Compound; Symmetry; Theory; Remark; Result
Ba3 Cd3 Mg9 Po10 Te5; P2; ML-r2SCAN+rVV10; -; predicted energy band gap 1.56 eV
glassy Co80Hf11Ni9 (at.%); -; ML-r²SCAN; a learned potential made the glass; density (d) 10.05 g/cm3
InGaSe3; Pnma; ML-r²SCAN; -; ε(0) 11.2
ZrO2–HfO2–Ta2O5–Lu2O3 glass (47 mol% ZrO2, 32.5 mol% HfO2, 15.1 mol% Ta2O5, 5.4 mol% Lu2O3); -; ML-r2SCAN+rVV10; a learned potential made the glass; formation energy per atom -3.53 eV/atom